At the ML-HSE06+SOC level, In0.4375Ga0.5625Sb/In0.4375Al0.5625As0.125Sb0.875 on In0.375Al0.625Sb(001) (remark: this method failed a lab check) shows an electron barrier from the first layer into the second of 0.5 eV.

According to ML-r2SCAN and r2SCAN+rVV10, trigonal Al2CF2 [P-3m1] has a static permittivity of 10.

At the ML-r2SCAN+rVV10 level, Ti4O5(100) (I4/m)/Ca2Pt3O8(0001) (R-3m), lattice match 2 (remark: this method failed a lab check) shows a work of separation of 4.5 J/m².

According to ML-r2SCAN+rVV10 with HSE06 band edges, KCl(001) covered by K(110) has an electron barrier of 0.9 eV.

At the ML-r2SCAN level, the (110) orthorhombic AlRbS2 surface [Pna2_1] (from the bulk band edges) shows an ionization potential of 5.1 eV.

According to ML-HSE06, trigonal Cs4Te3S4 [P-3] has a predicted band gap of 2.1 eV.

According to ML-r2SCAN with HSE06's shift, amorphous 74Ta2O5-15Al2O3-11Y2O3 (mol%) (remark: a learned potential made the glass; this method failed a lab check) has a predicted Tauc gap of 4.8 eV.

At the ML-r2SCAN+U level, tetragonal Ni4Cd3MgO8 [I-42d] shows a bulk modulus of 164 GPa.

According to ML-r2SCAN, the (12-34) surface of Sc3AgGa2 [P-3m1] has a work function of 3.6 eV.

At the ML-r2SCAN level, the Cl impurity in Al at T = 600 K shows a free energy of segregation to grain boundaries of -1.4 eV.

According to ML-RPBE, the (110) tetragonal Au4Np surface [I4/m] has an adsorption energy of H by RPBE of 0.2 eV.

At the ML-r2SCAN+rVV10 level, P63/mmc Mg(10-11) on R3m Sb2TeSe2(0001), fit 2 (remark: this method failed a lab check) shows a work of separation of 0.7 J/m².

At the ML-r2SCAN+rVV10 level, a-Si45C37O18 (density 2.221 g/cm³) (remark: a learned potential made the glass) shows a Young's modulus of 143 GPa.

At the ML-r2SCAN+rVV10 level, tetragonal Al5AgSe8 [P-42m] (remark: without LO-TO splitting) shows a top optical phonon of 431 cm⁻¹.

At the ML-r2SCAN+rVV10 level, amorphous 50BaO-35CaO-15SiO2 (mol%) (remark: a learned potential made the glass) shows a density of 4.5 g/cm³.

At the ML-r2SCAN level, Y4TaN5 [I4] shows a plasma frequency of 4.6 eV.

At the ML-HSE06 level, orthorhombic AlAu3Ag2 [Cmmm] shows a predicted band gap of 0.0 eV.

At the ML-r2SCAN level, monoclinic RhMo2Zr4LiN6 [Cm] shows a predicted band gap of 0.0 eV.

At the ML-r2SCAN+rVV10 level, I41md TaP(001) on P-6m2 GaSe(0001) (remark: this method failed a lab check) shows a work of separation of 1.7 J/m².

According to ML-r2SCAN+rVV10, a neutral vacant tellurium site in monoclinic Al4GeTe4 [C2/m] (in the tellurium-rich limit) has a defect formation energy of 2.8 eV.

At the ML-r2SCAN level, monoclinic Pr4K2O2Cl9 [P2_1/m] shows a shear modulus of 15 GPa.

At the ML-r2SCAN level, Fe71Hf17B12 metallic glass (remark: a learned potential made the glass) shows a density of 9.4 g/cm³.

At the ML-r2SCAN+rVV10 with HSE06 band edges level, the RbHoSe2(0001) (R-3m)/SnO2(100) (P4_2/mnm) interface (remark: 4f levels left out) shows a valence offset (film less substrate) of 3.3 eV.

According to ML-r2SCAN, amorphous Ge71Y14Mg11Ti4 oxide (remark: a learned potential made the glass) has a formation energy of -2.4 eV/atom.